Surrogate-model predictions

estimated r2SCAN+rVV10 gives a Pd3Te2(110)/Pr2O2S(0001) junction (remark: this method failed a lab check: work of separation) an interfacial work of separation of 0.79 J/m².

estimated r2SCAN+rVV10 gives a NaBr(100)/NaF(100) junction an interfacial work of separation of 0.23 J/m².

estimated r2SCAN+rVV10 gives Os(0001) deposited on ScPO4(100) (remark: this method failed a lab check: a work of adhesion's change between two substrates) an interfacial work of separation of 0.72 J/m².

estimated r2SCAN+rVV10 gives Pm-3m NbIr3(110) on Pnma Ru2Si(001) an interfacial work of separation of 5.95 J/m².

estimated r2SCAN+rVV10 gives a Ta2Ni(110)/MgTiO3(0001) junction (remark: this method failed a lab check: work of separation) an interfacial work of separation of 2.87 J/m².

estimated r2SCAN+rVV10 predicts that a Cu(110)/SrMoO4(101) junction (remark: this method failed a lab check: work of separation) has an interfacial work of separation of 0.76 J/m².

estimated r2SCAN+rVV10 gives Im-3m Cr(110) on P42/mnm GeO2(110) (remark: this method failed a lab check: work of separation) an interfacial work of separation of 2.54 J/m².

estimated r2SCAN+rVV10 gives a BaMoO3(111)/cubic C(111) junction (remark: this method failed a lab check: work of separation) an interfacial work of separation of 3.72 J/m².

estimated r2SCAN+rVV10 gives a TmMg(100)/LuN(100) junction (remark: this method failed a lab check: work of separation) an interfacial work of separation of 1.86 J/m².

estimated r2SCAN+rVV10 predicts that a Ba2ZnN2(001)/CsBr(110) junction has an interfacial work of separation of 0.41 J/m².

estimated r2SCAN+rVV10 gives a BiOI(001)/BaZrN2(001) junction an interfacial work of separation of 0.61 J/m².

estimated r2SCAN+rVV10 predicts that P42/mnm RuO2(110) on P21/m Zn3Mo2O9(101) (remark: this method failed a lab check: work of separation) has an interfacial work of separation of 1.15 J/m².

estimated r2SCAN+rVV10 predicts that a ZrH2(101)/FeAs2(010) junction (remark: this method failed a lab check: work of separation) has an interfacial work of separation of 1.82 J/m².

estimated r2SCAN+rVV10 predicts that Fm-3m Ir(100) on Pm-3m ScPd3(110) has an interfacial work of separation of 4.43 J/m².

estimated r2SCAN+rVV10 predicts that an Os(10-11)/DyH2(111) junction has an interfacial work of separation of 3.48 J/m².

estimated r2SCAN+rVV10 predicts that Au(001) deposited on Al-terminated Ti2AlN(0001) (remark: this method has passed no lab check, and failed one on pairs that react) has an interfacial work of separation of 3.13 J/m².

estimated r2SCAN+rVV10 gives a Cu(100)/Cu2HgSiSe4(010) junction (remark: this method failed a lab check: work of separation) an interfacial work of separation of 1.31 J/m².

estimated r2SCAN+rVV10 gives a WB(001)/V(111) junction an interfacial work of separation of 4.87 J/m².

estimated r2SCAN+rVV10 predicts that RuAl(110) on Ta2Si(112) (CuAl2 structure) (remark: this method has passed no lab check, and failed one on pairs that react) has an interfacial work of separation of 4.23 J/m².

estimated r2SCAN+rVV10 predicts that Fm-3m Pt(111) on P3221 SiO2(10-11) (remark: this method failed a lab check: work of separation) has an interfacial work of separation of 2.04 J/m².

estimated r2SCAN+rVV10 gives a Ru(10-10)/BP(110) junction (remark: this method failed a lab check: work of separation) an interfacial work of separation of 3.75 J/m².

estimated r2SCAN+rVV10 gives a MoGe2(001)/RuB2(110) junction an interfacial work of separation of 3.24 J/m².

estimated r2SCAN+rVV10 predicts that a LaPt2(111)/CuS(0001) junction has an interfacial work of separation of 2.48 J/m².

estimated r2SCAN+rVV10 gives a ScNbO4(110)/Na2Te(110) junction an interfacial work of separation of 0.7 J/m².